Formula	Functional	n-type barrier height [eV]
Pd(001) deposited on ThO2(110) (fluorite type)	ML-r²SCAN+rVV10 with HSE06 band edges	3.66
Sb(0001) deposited on LiCl(110) (rock salt type)	ML-r²SCAN+rVV10 with HSE06 band edges	4.32